Estimates, from a fitted model

ML-estimated bandgap [electron volts]
Al0.6B1.4SiO5 (space group Pnnm, #58) is 9.0
Sr2P2Se3O2 is 2.2
Sn2CsI5 is 2.4
B12Ga10O41Sr8 is 5.0
EuBiSSeO is 0.68
ZnZrCl6 is 4.5
BSbTe4 is 0.57
CuTmBaO3 is 3.2
CdSe0.99C0.01 is 1.7
ZrSe1.7S0.3 is 1.2
Rb2InI8 is 1.6
MoTaNa3O4F6 is 4.1
B0.9Ga0.1P is 2.1
Hg3Rb2Se4 is 2.0
LuIn3O6 is 3.3
Ag7La9Ge5S27 is 2.6